Properties predicted by machine learning for materials that may not exist (not simulated directly).

amorphous Zn34Sn30In21Ga15 oxide
functional: ML-r²SCAN+rVV10
remark: a learned potential made the glass
mass density (ρ): 6.24 g/cc

SnAu3S4 (tin gold sulfide) (Pm-3n, no. 223), (211)-oriented surface
functional: an ML model of the study of adsorption in HSE06+D4 (starting from r²SCAN+rVV10's structures)
HSE06-D4 E_ad of O: 1.77 eV

YSnGe (Cmcm), Y and Ge on each other's sites, charge: 0
functional: ML-r²SCAN+rVV10
formation energy of a close antisite pair: 3.00 eV

Os on GaP(001)
functional: ML-r²SCAN
interfacial energy γ: 1.86 J/m²

Ge–Si–Sb–Se glass (17 at.% Ge, 8 at.% Si, 16 at.% Sb and 59 at.% Se)
functional: ML-r²SCAN+D3
remark: a learned potential made the glass
estimated E_g excluding tail states: 1.70 eV

TiBi24PtO40 (titanium bismuth platinum oxide) (P4/n, no. 85)
functional: ML-r²SCAN+rVV10
shear elastic modulus: 36.9 GPa

Bi0.45In0.42Sn0.13Ox glass
functional: ML-r²SCAN+rVV10
remark: a learned potential made the glass
mass density (ρ): 7.56 g/cc

Sr2FeSbO5 (Cm, no. 8)
functional: ML-r²SCAN+U
formation energy per atom: -2.33 eV atom⁻¹

Sc32MnSb7Se3S21 (P-3m1), (01-12) surface
functional: ML-r²SCAN
work function: 3.37 eV

MnScTiO5 (Pnma), (100) surface, from the bulk band edges
functional: ML-HSE
ionisation energy: 7.01 eV

Ca4TiRuO8 (Cmmm)
functional: ML-r²SCAN
estimated band gap E_g: 0.28 eV

CdCu4Si2HgTe4Se4 (C2/m, no. 12), calcium incorporated on the silicon sublattice
functional: an ML model of the study of a defect (r²SCAN, against HSE06's band edges)
remark: further charges may be stable
defect formation energy at mid-gap under the most favorable growth conditions: 2.25 eV

VMoTe4 (vanadium molybdenum telluride) (Cm, no. 8)
functional: ML-r²SCAN
resistivity ρ at 300 K: 116 micro-ohm cm

PbTiO3/LaAl0.5Sc0.5O3 heterojunction (substrate: KNbO3(001))
functional: an ML model of a dielectric-dependent hybrid with spin–orbit coupling
remark: this method failed a lab check
valence band offset (first layer relative to the second layer): 1.13 eV

Ti0.58Al0.42Ox glass
functional: ML-r²SCAN with HSE06's shift
remark: a learned potential made the glass; this method failed a lab check
estimated E_Tauc: 4.14 eV

La2PdO5 (lanthanum palladium oxide) (Pnma, no. 62), lanthanum vacancy migration, ion charge: 2, path: the easiest
functional: ML-HSE06 on a learned potential's paths
activation energy for migration: 1.87 eV

Cs2MgI3Cl (Immm)
functional: ML-r²SCAN+rVV10
m_h: 1.69 m_e

NaKS (sodium potassium sulfide) (P-62m, no. 189)
functional: ML-r²SCAN+rVV10
estimated band gap E_g: 3.05 eV

(112)-oriented intermetallic Y2MnPt3Al4 surface (P-4m2, no. 115)
functional: ML-RPBE
nitrogen adsorption energy calculated with the RPBE functional: -1.16 eV

CsThCdCl7 (P2/m), Se on Cl's site
functional: ML-DD-RSH-CAM
remark: further charges may be stable
(−1/0) defect level above the top of the valence band: 3.74 eV

BaCrO4 (barium chromate) (P2_1/c, no. 14), barium vacancy migration, ion charge: 2, path: the easiest
functional: ML-r²SCAN on a learned potential's paths
activation energy for migration: 1.63 eV

CuAlS2(110) on a SiC(110) (F-43m) substrate
functional: ML-r²SCAN+rVV10 with HSE06 band edges
valence band offset (film relative to the substrate): 0.16 eV

(20-21)-oriented intermetallic SrPtGa4 surface (P-6m2, no. 187)
functional: ML-GGA-PBEsol
specific surface energy: 0.92 J/m²

ZrSe3(001) on a Mg2Sn(110) substrate, lattice match 2
functional: ML-r²SCAN+rVV10 with HSE06 band edges
valence band offset (film relative to the substrate): -0.70 eV

KCu2NbSe4 (potassium copper niobium selenide) (Ama2, no. 40), molybdenum incorporated on the niobium sublattice
functional: ML-HSE
remark: further charges may be stable
(0/+1) defect level above the top of the valence band: 1.07 eV

A15 tungsten, dilute Rh impurity
functional: ML-r²SCAN
heat of solution with respect to the pure elemental solute: -0.01 eV

intermetallic Zr3Pd2Bi2 (R-3m, no. 166)
functional: ML-r²SCAN
estimated band gap E_g: 0.00 eV

amorphous Na51Si49 oxide
functional: ML-r²SCAN
remark: a learned potential made the glass
zero-frequency dielectric constant: 6.02

Ge–Sb–Se glass (35 at.% Ge, 43 at.% Sb and 22 at.% Se)
functional: ML-r²SCAN with HSE06's shift
remark: a learned potential made the glass; this method failed a lab check
estimated E_Tauc: 0.27 eV

MgZnSe2 (magnesium zinc selenide) (R3m, no. 160), hydrogen interstitial, in the growth environment that most promotes this defect
functional: ML-r²SCAN+rVV10 with HSE06 band edges
remark: further charges may be stable
formation energy (E_F = E_g/2): 1.86 eV

Ta2TeO4 (Ima2, no. 46)
functional: ML-r²SCAN+U
low-frequency dielectric constant: 30.2

CdBeSe2 (cadmium beryllium selenide) (Cc, no. 9), nitrogen incorporated on the selenium sublattice
functional: ML-HSE
remark: further charges may be stable
(0/+1) defect level above the top of the valence band: 0.11 eV